Machine-learning estimates, not calculations

## P4/mbm Hf3Ge2(111) on Fm-3m Rh(110)
estimated r2SCAN+rVV10 results
W_sep: 5.44 J/m²